cubic Sr2LuSbO6 (Fm-3m) by ML-r2SCANh → static permittivity 24.3
As0.2Sb0.16Te0.08Se0.56 glass by ML-r2SCAN+D3 (remark: a learned potential made the glass) → formation energy -0.06 eV/atom
tetragonal PtO2 (I-4m2), temperature: 300 by ML-r2SCAN+rVV10 → mean lattice thermal conductivity with one isotope of each element at 300 K by the Boltzmann equation in r2SCAN 151 W/(m K)
monoclinic TiSnSe4 (C2/m) by ML-hybrid DFT (HSE06) → predicted band gap 0.00 eV
monoclinic Ti3TaPd (C2/m) by ML-DFT (r2SCAN) → plasma frequency 2.98 eV
triclinic Ca2Y6NiO12 (P-1) by ML-hybrid DFT (HSE06) → predicted band gap 4.49 eV
MoPt2Si3/InAlAs2(110) by ML-r2SCAN with HSE06 band edges (remark: this method failed a lab check) → electron barrier 0.59 eV
monoclinic K2HfBAsO6 (P21), neutral O-site vacancy, O-rich by ML-r2SCAN+U → defect formation energy 4.42 eV
orthorhombic BiCoO3 (Pnma) by ML-hybrid DFT (HSE06) → electronic permittivity 8.1
Na(110)–ZnTiO3(10−14) interface by ML-r2SCAN+rVV10 (remark: this method failed a lab check) → work of separation 0.98 J/m²
junction between MgSSe (81.25% Se) and Hg0.375Mg0.625S0.625Se0.375, (001) orientation, at the in-plane lattice constant of InP by ML-HSE06 + spin-orbit coupling (remark: this method failed a lab check) → hole barrier from the first layer into the second -0.41 eV
orthorhombic YNbN3 (Pmmn), (101) facet by ML-DFT (r2SCAN) → surface energy 1.06 J/m2
Sr2Ca4Y6Se9O6 (P-1) by ML-r2SCAN+rVV10 → energy of formation -2.85 eV/atom
orthorhombic La4SnP2 (Cmcm) by ML-r2SCAN+rVV10 → bulk modulus 59 GPa
RbP2Se (Pbca), Rb vacancy by ML-r2SCAN+rVV10 with HSE06 band edges (remark: further charges may be stable) → transition level above valence band (0/-1) 0.30 eV
AgBiAs2S6 in bilayer form by ML-r2SCAN+rVV10 (remark: this method failed a lab check) → work of separation 0.310 J/m²
monoclinic BaBi2O4 (C2/m), Cl at the O position by ML-r2SCAN+rVV10 with HSE06 band edges (remark: further charges may be stable) → transition level above valence band (+1/0) 3.35 eV
Sc5Te8 (R-3m) by ML-DFT (r2SCAN) → plasma frequency 1.98 eV
L12 VIr3, (221) facet by ML-RPBE → adsorption energy of H by RPBE -0.51 eV
CoSe in bilayer form by ML-r2SCAN+rVV10 (remark: this method failed a lab check) → work of separation 0.380 J/m²
trigonal ErTa2Fe2Co7Sn8 (P-3) by ML-DFT (r2SCAN) (remark: 4f levels left out) → predicted band gap 0.00 eV
tetragonal NaMg2Rh3PdGe3 (P-4m2), (112) facet by ML-DFT (r2SCAN) → adsorption energy of H by r2SCAN -0.65 eV
cubic SiC2N4(111) covered by cubic LiF(100) by ML-r2SCAN+rVV10 (remark: this method failed a lab check) → work of separation 0.56 J/m²
orthorhombic ZrTi12V14N25 (Amm2) by ML-DFT-PBEsol → bulk modulus 313 GPa